{"formula": "non-crystalline Zn–Sb–Se (5 at.% Zn, 24 at.% Sb and 71 at.% Se)", "xc": "ML-r2SCAN with HSE06's shift", "remark": "a learned potential made the glass; this method failed a lab check", "estimated Tauc band gap [eV]": 1.22}
{"formula": "RhBa₂N", "sg": "P4/mmm, #123", "case": "(100) surface", "xc": "ML-r2SCAN+rVV10", "surface energy γ [J/m²]": 0.62}
{"formula": "ordered Mg₀.₅Hg₀.₅Te", "sg": "Pmn2₁, #31", "xc": "ML-r2SCAN+rVV10", "ε_s": 12.6}
{"formula": "Pt₂InZn₄ZrSr₄", "sg": "Pm, #6", "xc": "ML-r2SCAN meta-GGA", "elastic shear modulus [GPa]": 21.0}
{"formula": "Al0.0625Ga0.9375P0.5Sb0.5/GaAs0.5625P0.4375 on Si0.25Ge0.75(001)", "xc": "ML-HSE06 + SOC", "remark": "this method failed a lab check", "valence band discontinuity ΔE_v (positive if higher in Al₀.₀₆₂₅Ga₀.₉₃₇₅P₀.₅Sb₀.₅) [eV]": 0.56}
{"formula": "non-crystalline SiYMgOx (Si:Y:Mg = 68:22:10)", "xc": "an ML model of a learned potential", "mass density (ρ) [g cm⁻³]": 2.95}
{"formula": "Al₄NiPt", "sg": "F222, #22", "xc": "ML-r2SCAN meta-GGA", "elastic shear modulus [GPa]": 45.1}
{"formula": "Ga2Al4O9", "sg": "P-3c1", "case": "interstitial Mg", "xc": "an ML model of the study of a defect (r2SCAN, against HSE06's band edges)", "remark": "further charges may be stable", "ΔH_f of the defect at E_F = E_VBM + E_g/2 in its most favorable growth limit [eV]": 2.88}
{"formula": "Li₃NaB₄F₁₆", "sg": "Pnma, #62", "case": "Na vacancy diffusion, ion charge: 1, path: the easiest", "xc": "ML-HSE06 on a learned potential's paths", "barrier height for migration [eV]": 0.77}
{"formula": "Sb(0001)/ML WSSe (Se side down) junction", "xc": "ML-r2SCAN+rVV10", "energy per unit area to separate the interface into unrelaxed slabs [J/m²]": 0.25}
{"formula": "Ac2Mg4Ga3Al", "sg": "P-4m2", "xc": "ML-r2SCAN meta-GGA", "estimated bandgap [eV]": 0.00}
{"formula": "Sr0.5Pb0.5TiO3/NaSbO3 on KNbO3(001)", "xc": "an ML model of a dielectric-dependent hybrid + SOC", "remark": "this method failed a lab check", "valence band discontinuity ΔE_v (positive if higher in Sr₀.₅Pb₀.₅TiO₃) [eV]": 1.61}
{"formula": "amorphous Te69Al26Ti5 oxide", "xc": "ML-r2SCAN+rVV10", "remark": "a learned potential made the glass", "mass density (ρ) [g cm⁻³]": 4.94}
{"formula": "ordered In₁.₅Ga₀.₅O₃", "sg": "Ia3̄, #206", "case": "O-site C (C_O), at the chemical potential limit most favorable to the defect", "xc": "ML-r2SCAN with HSE06 band edges", "remark": "further charges may be stable", "defect formation enthalpy with the Fermi energy at midgap [eV]": 2.81}
{"formula": "Ga in W at 750 K", "xc": "ML-r2SCAN meta-GGA", "Gibbs energy of GB segregation [eV]": -0.99}
{"formula": "SnY₆As₃S₂", "sg": "C2/m, #12", "xc": "ML-r2SCAN meta-GGA", "bulk elastic modulus [GPa]": 79}
{"formula": "Au5Sn on H-terminated diamond(111)", "xc": "ML-r2SCAN with HSE06 band edges", "remark": "this method failed a lab check", "n-type SBH [eV]": 4.81}
{"formula": "Y₂CuSe₂O₁₄Te₂", "sg": "P1̄, #2", "xc": "ML-r2SCAN meta-GGA", "elastic shear modulus [GPa]": 30.1}
{"formula": "TiNi contact on CdSe(0001)", "xc": "ML-r2SCAN with HSE06 band edges", "remark": "this method failed a lab check", "n-type SBH [eV]": -0.47}
{"formula": "CsRbCdSiSe4", "sg": "C2/c", "xc": "ML-r2SCAN+rVV10", "remark": "without LO-TO splitting", "highest Γ-point phonon frequency [cm-1]": 437}
{"formula": "GaAsS₄", "sg": "I4̄, #82", "xc": "ML-HSE06+D3", "estimated bandgap [eV]": 2.84}
{"formula": "SrO", "sg": "Fm-3m", "case": "Pt on Sr's site", "xc": "ML-r2SCAN with HSE06 band edges", "remark": "further charges may be stable", "acceptor ionization energy (−1/0) [eV]": 3.43}
{"formula": "interface between Bi(0001) and lithium niobate-type LiTaO₃(101̄0)", "xc": "ML-r2SCAN+rVV10 with HSE06 band edges", "n-type SBH [eV]": 1.58}
{"formula": "non-crystalline BiGeOx (Bi:Ge = 70:30)", "xc": "ML-r2SCAN+rVV10", "remark": "a learned potential made the glass", "formation energy [eV atom⁻¹]": -1.47}